Estimates, from a fitted model

# ML-estimated melting point [K]; ML-estimated volume per atom [Å³]; ML-estimated coefficient of thermal expansion [10⁻⁶/K]; ML-estimated formation enthalpy [eV atom⁻¹]
LuSn$_{2}$ | 1346, 24.9, 14.9, -0.57
Ba$_{3}$Zn$_{2}$Cd$_{3}$B$_{2}$F$_{22}$ | 1016, 13.58, 16.9, -3.16
indium(III) chloride (InCl$_{3}$) | 681, 26.5, 29.6, -1.40
CoPtSn | 1315, 15.55, 12.1, -0.32
Zn₂KI₄Cl | 604, 37.3, 28.6, -1.11
HgH$_{2}$Se$_{2}$ | 522, 20.6, 22.2, -0.09
F$_{2}$ | 78.0, 15.15, 44.1, -0.22
Y2ZnS4 | 1766, 23.6, 8.4, -1.99
Cs$_{9}$Tl$_{3}$Cd$_{2}$Br$_{22}$ | 757, 38.5, 35.7, -1.49
NdSiRh | 1757, 20.1, 9.2, -1.02
tantalum tetrabromide (TaBr$_{4}$) | 688, 29.3, 26.0, -1.04
Li$_{0.1}$Na$_{2.9}$EuBr$_{6}$ | 801, 30.7, 28.4, -1.91
VSi | 1995, 13.20, 10.1, -0.52
lutetium bromide (LuBr$_{3}$) | 1227, 33.2, 22.3, -2.12
NiSn$_{9}$Ru$_{3}$ | 1297, 19.69, 13.2, -0.22
Ga$_{2}$CuGeO$_{6}$ | 1612, 11.14, 6.5, -1.86
Rb$_{4}$GeS$_{4}$ | 998, 31.7, 28.9, -1.27
Te$_{0.81}$Se$_{0.19}$ | 664, 32.0, 25.7, -0.04
K$_{0.2}$Cs$_{0.8}$Cl | 888, 35.8, 45.1, -2.29
Tl$_{2}$Sn(SbS$_{3}$)$_{2}$ | 799, 26.3, 16.5, -0.40
K$_{3}$LiInI$_{4}$Cl$_{3}$ | 670, 34.3, 36.7, -1.57
CsMgI3 (Cmcm) | 768, 41.1, 37.1, -1.52
bromine monochloride (BrCl) | 219, 30.6, 50.4, -0.12
Cu$_{5}$Si$_{3}$ (I4/mcm) | 1060, 12.78, 16.0, -0.06
Sm$_{26}$Ru$_{8}$Ag$_{9}$ | 1026, 26.0, 13.9, -0.29
Al$_{6}$N$_{4}$O$_{2}$ | 2512, 10.48, 4.5, -2.09
CoSeCl$_{7}$ | 387, 26.6, 31.4, -0.60
Tb$_{2}$Rh$_{5}$F$_{21}$ | 1055, 13.05, 14.9, -2.49
IrTe$_{3}$ | 1448, 24.8, 10.2, -0.33
Yb$_{3}$Sn | 1312, 31.6, 19.5, -0.54
LaCo$_{3}$Ni$_{2}$Ge$_{3}$ | 1461, 14.78, 12.4, -0.46
Y$_{5}$Rh$_{2}$In$_{4}$ (Pbam) | 1461, 23.7, 12.9, -0.75